Calculated results with some random noise added

HfO2 [Pca21], C on O's site
functional: approximate HSE06
location of ε(+2/+1) above the valence band edge: 2.71 eV